Approximate values from a learned model for known or invented materials (not first-principles results):

We ran ML-HSE on selenium-site bromine (Br_Se) in ScSiSe₃ (R-3) (remark: further charges may be stable) and found that its E(+1/0) - E_VBM is 2.0 eV.